Estimates for ideal, clean interfaces

{"compound": "Cmcm Pd3S(001) on Pnma YAlO3(100)", "method": "ML-estimated r²SCAN+rVV10", "remark": "this method failed a lab check: work of separation", "work of separation [J/m²]": 1.1}
{"compound": "Ir(111) bonded to CrB-type TaB(111)", "method": "ML-estimated r²SCAN+rVV10", "remark": "this method has passed no lab check, and failed one on pairs that react", "work of separation [J/m²]": 5.25}
{"compound": "P-31c Ti3O(0001) on F-43m BN(100)", "method": "ML-estimated r²SCAN+rVV10", "remark": "this method failed a lab check: work of separation", "work of separation [J/m²]": 5.75}
{"compound": "Pm-3m NdHg(110) on P4/mmm CoPt(100)", "method": "ML-estimated r²SCAN+rVV10", "work of separation [J/m²]": 3.6}
{"compound": "P63/mmc Tc(10-11) on Im-3m Nb(110)", "method": "ML-estimated r²SCAN+rVV10", "work of separation [J/m²]": 5.4}
{"compound": "Fd-3m Pd13Te3(100) on Fm-3m Au(100)", "method": "ML-estimated r²SCAN+rVV10", "work of separation [J/m²]": 2.53}
{"compound": "I4/mmm TiGa3(112) on R-3m Bi4Se3(0001)", "method": "ML-estimated r²SCAN+rVV10", "work of separation [J/m²]": 0.79}
{"compound": "Fm-3m InTe(111) on Fd-3m YIr2(111)", "method": "ML-estimated r²SCAN+rVV10", "work of separation [J/m²]": 2.32}
{"compound": "Fm-3m ThSe(100) on P63/mmc Ti(10-10)", "method": "ML-estimated r²SCAN+rVV10", "work of separation [J/m²]": 2.37}
{"compound": "P63/mmc Mg(10-10) on Pnma CaSc2O4(100)", "method": "ML-estimated r²SCAN+rVV10", "remark": "this method failed a lab check: work of separation", "work of separation [J/m²]": 0.87}
{"compound": "P6/mmm TiB2(10-11) on Fdd2 Au2O3(100)", "method": "ML-estimated r²SCAN+rVV10", "remark": "this method failed a lab check: work of separation", "work of separation [J/m²]": 4.34}
{"compound": "Pmmn Cu3Al(021) on R-3m B6As(01-12)", "method": "ML-estimated r²SCAN+rVV10", "remark": "this method failed a lab check: work of separation", "work of separation [J/m²]": 2.66}
{"compound": "R-3 Mo3Te4(10-11) on Fm-3m KI(100)", "method": "ML-estimated r²SCAN+rVV10", "remark": "this method failed a lab check: work of separation", "work of separation [J/m²]": 0.38}
{"compound": "Fm-3m Na2O(111) on P63/m Si3N4(0001)", "method": "ML-estimated r²SCAN+rVV10", "work of separation [J/m²]": 3.08}
{"compound": "Pnma MoGe2(101) on P4/nmm BaHI(001)", "method": "ML-estimated r²SCAN+rVV10", "remark": "this method failed a lab check: work of separation", "work of separation [J/m²]": 0.49}
{"compound": "P4/mcc TaTe4(100) on P42/mnm Bi2MgO6(110)", "method": "ML-estimated r²SCAN+rVV10", "remark": "this method failed a lab check: work of separation", "work of separation [J/m²]": 1.04}
{"compound": "Pm-3m CsBr(110) on Cc Cu2GeS3(010)", "method": "ML-estimated r²SCAN+rVV10", "work of separation [J/m²]": 0.32}
{"compound": "Cmcm ScSi(010) on Pnma BaCl2(001)", "method": "ML-estimated r²SCAN+rVV10", "remark": "this method failed a lab check: work of separation", "work of separation [J/m²]": 0.66}
{"compound": "Fd-3m Fe3O4(111) on Pm-3m RuAl(100)", "method": "ML-estimated r²SCAN+rVV10", "work of separation [J/m²]": 4.09}
{"compound": "P63/mcm Hf5Ge3(10-10) on P63/mmc LiO(10-10)", "method": "ML-estimated r²SCAN+rVV10", "remark": "this method failed a lab check: work of separation", "work of separation [J/m²]": 5.64}
{"compound": "Ga(010) bonded to pseudobrookite-type Ta3N5(110)", "method": "ML-estimated r²SCAN+rVV10", "remark": "this method failed its lab check", "work of separation [J/m²]": 1.17}
{"compound": "I4/mmm TiGa3(001) on R-3m LiPb(11-20)", "method": "ML-estimated r²SCAN+rVV10", "work of separation [J/m²]": 1.53}
{"compound": "Pd(001) on LaPO4(010) (monazite structure)", "method": "ML-estimated r²SCAN+rVV10", "remark": "this method failed a lab check: a work of adhesion's change between two substrates", "work of separation [J/m²]": 0.78}
{"compound": "Fm-3m ScSe(100) on P6/mmm LaZn5(10-10)", "method": "ML-estimated r²SCAN+rVV10", "work of separation [J/m²]": 1.2}